Neural-network predictions for real and hypothetical materials (not simulated directly):

Formula & Space group & Functional & Remark & Predicted energy band gap [eV] \\
\hline
MoNO$_{3}$Cl & Pnma & ML-DFT-HSE06 & - & 3.17 \\
sodium indium antimonide Na$_{2}$InSb$_{5}$ & C2/m & ML-DFT-HSE06 & - & 0.37 \\
AuBr & P4/nmm & ML-DFT-HSE06 & - & 1.15 \\
MnNd$_{4}$Ge$_{2}$Cl$_{2}$F$_{4}$ & R3m & ML-DFT-HSE06 & 4f levels left out & 0.31 \\
cerium yttrium oxide Ce$_{2}$YO$_{6}$ & Immm & ML-DFT-HSE06 & - & 1.83 \\
francium potassium gold fluoride Fr$_{2}$KAu$_{3}$F$_{12}$ & I4mm & ML-DFT-HSE06 & - & 4.41 \\
lithium cadmium vanadium sulfide Li$_{3}$Cd$_{4}$VS$_{8}$ & P$\bar{4}$ & ML-DFT-HSE06 & - & 1.68 \\
NaY(CrO3)(CrO4) & P21/c & ML-DFT-HSE06 & - & 2.26 \\
Mg$_{3}$Sr$_{2}$Ba$_{4}$TeP$_{4}$O$_{22}$ & Imm2 & ML-DFT-HSE06 & - & 4.85 \\
potassium beryllium mercury arsenide KBe$_{6}$HgAs$_{5}$ & P$\bar{6}$2c & ML-DFT-HSE06 & - & 0.87 \\
KMo2BiO8 & P-1 & ML-DFT-HSE06 & - & 4.06 \\
ordered Hg$_{0.5}$Zn$_{0.5}$SiP$_{2}$ & I$\bar{4}$ & ML-DFT-HSE06 & - & 2.07 \\
GeS2 & P-3m1 & ML-HSE06+D3 & - & 1.49 \\
Zn2Ga2S5 & R3m & ML-DFT-HSE06 & - & 0.83 \\
ZnSiAs$_{2}$ & P$\bar{4}$2c & ML-DFT-HSE06 & - & 1.08 \\
Au$_{3}$Ag$_{3}$KCs$_{3}$S$_{5}$ & P31m & ML-DFT-HSE06 & - & 2.90 \\